These calculated values have been blurred a little, so none is exact.

At the approximate r²SCAN level, the binding energy (positive if they attract) (Sc_Zr(-1) + H_i(+1) → Sc_Zr–H_i(0)) for Sc on Zr's site next to interstitial H in monoclinic ZrO2 (P21/c) is 0.3 eV.
The approximate HSE06 number for the binding energy (positive if they attract) (between neutral defects) of C on Si's site next to interstitial F in diamond cubic Si (Fd-3m) is about 0.28 eV.
Estimated partition energy (inside Ge less inside Si0.25Ge0.75) for Ge on (001)-oriented Si0.25Ge0.75 with P occupying Ge or Si lattice sites at the interface (1.59×10¹⁴ per cm²) (remark: the alloy is an ordered stand-in) (approximate r²SCAN): about 0.1 eV.
In the case of a pair made of Sr at the Hf position and an O monovacancy in o-HfO2 (Pca21, no. 29), the metastable transition level above valence band (+1/0) from approximate r²SCAN is about 0.21 eV.
Applied to O migration by the vacancy mechanism in Ge (Fd-3m, diamond-cubic, on Ge's site, paired with a vacancy of Ge, charge 0) (remark: At the lowest form or the saddle a carrier is only weakly bound, and spreads over much of the supercell), approximate HSE06 gives the migration barrier (in all three dimensions) as 1.78 eV.
Density functional theory with approximate r2SCAN+rVV10 with HSE06 band edges puts the hole barrier from the lower sheet into the upper for GaS/BiTeBr bilayer (remark: this method failed a lab check: barrier for holes) at about 0.2 eV.
The energy relative to the main interface site (in place of As, in the third atomic layer of GaAs) for C incorporated on As or P sites at the In0.5Ga0.5P/GaAs(001) heterojunction interface (1.56×10¹⁴ per cm²), according to approximate r²SCAN, is 0.01 eV.
